ML-HSE06 gives the (010) surface of C3H6N4O5 (space group P2_1/c, #14) (from the bulk band edges) a VBM depth below vacuum of 7.74 eV.

an ML model of a dielectric-dependent hybrid+SOC gives the SrxCa1−xSnO3 (x = 0.5)–SrZrxSn1−xO3 (x = 0.5) heterointerface, coherently strained to (001)-oriented KTaO3 (remark: this method failed a lab check) a conduction band offset of SrZr0.5Sn0.5O3 with respect to Sr0.5Ca0.5SnO3 of 2.26 eV.